Properties predicted by machine learning for materials that may not exist (not simulated directly)

| Formula | Symmetry | Method | ΔEf [eV/atom] |
|---|---|---|---|
| Sn₂Cu₂Ce | P4/nmm | ML-r2SCAN | -0.4 |
| Bi₆Ba₂S₇O₈ | P1 | ML-r2SCAN | -1.3 |